Output of a DFT surrogate for real and hypothetical materials

When a film of FeNi(001) on hexagonal molybdenum disulfide (0001), fit 2 is calculated with ML-r2SCAN+rVV10 (remark: this method failed a lab check), the W_sep is 1.6 J m⁻².